ML estimates for real and hypothetical materials

Task: estimate the ML-r²SCAN+U result for CuMoO4 (space group P2/c).
Answer: electron effective mass m* 3.2 m_e

Q: What does ML-r²SCAN give for 4H-SiC(0001) covered by ZrGa?
A: The interfacial energy is 1.84 J/m².

Task: estimate the ML-r²SCAN+rVV10 result for the (001) surface of Y3Pt2In3 (space group Pmc21).
Answer: work function Φ 3.75 eV

Q: What does ML-r²SCAN give for an isolated Ga impurity in Mo?
A: The solution energy relative to the elemental solute is -0.22 eV.